Estimates, from a fitted model

Columns: ML-estimated tensile modulus [gigapascals]; ML-estimated thermal conductivity [W/mK]; ML-estimated Debye temperature [K]; ML-estimated linear thermal expansion coefficient [10⁻⁶/K]; ML-estimated Vickers hardness [GPa]
Ti0.37In0.63N, 198, 11.2, 425, 7.2, 11.7
Cr11Pt, 257, 9.5, 499, 10, 7.0
HfNbTa0.25Zr0.75TiVC5, 438, 14.3, 645, 7.7, 28.0
La3P2N6, 174, 5.0, 434, 8, 10.4
Hf0.3Nb0.7B2, 547, 81, 784, 6.8, 23.2
orthorhombic AsRhGa (Pnma), 147, 6.8, 293, 12, 6.1
MgSb3, 51, 4.90, 196, 12, 1.69
Ru0.98C0.02O2, 276, 28.1, 581, 6.3, 17.7
Ti11Cd3B2C6, 247, 31.0, 576, 8, 7.1
Li7Ta3C7N3, 222, 6.8, 525, 13, 10.1
Ti3Al0.35Sn0.75C1.8, 271, 28.2, 618, 9, 4.78
TiNbSiN, 339, 24.9, 619, 8, 9.1
Pd3W, 267, 32.5, 337, 9, 4.36
MnTiWC3, 420, 16.2, 645, 7.6, 20.3
Hf2K4SnSe7, 42.0, 0.64, 185, 22, 1.54
Ti0.94V0.06C, 458, 33.3, 918, 8, 31.1